GeSi<sub>2</sub>Te<sub>3</sub> (R3m, No. 160); ML-rev-vdW-DF2; estimated band gap: 0.03 eV
Lu<sub>4</sub>V<sub>4</sub>GeSi<sub>3</sub> (Amm2, No. 38); ML-DFT-r2SCAN; estimated band gap: 0.00 eV
BeGaSiP<sub>3</sub> (R3m, No. 160); ML-DFT-r2SCAN; estimated band gap: 0.58 eV
CuAu<sub>3</sub>Te<sub>4</sub> (Pbcn, No. 60); ML-r2SCAN+rVV10; estimated band gap: 0.00 eV
Mg<sub>6</sub>GaMn (I4/mmm, No. 139); ML-DFT-r2SCAN; estimated band gap: 0.00 eV
YSb4Te2 (R-3m); ML-r2SCAN+rVV10; estimated band gap: 0.00 eV
AuCa<sub>2</sub>Sb<sub>2</sub> (C2/m, No. 12); ML-r2SCAN+rVV10; estimated band gap: 0.00 eV
Cs<sub>5</sub>Mg<sub>12</sub>SiAs<sub>9</sub>P<sub>2</sub> (C2/c, No. 15); ML-r2SCAN+rVV10; estimated band gap: 1.50 eV